Estimated by a model fitted to DFT

We ran ML-predicted DFT (r2SCAN) on migration of the Cl_Si–V_Si pair in silicon carbide (SiC) (F-43m) (3C, q = -1) and found that its migration barrier is 4.5 eV.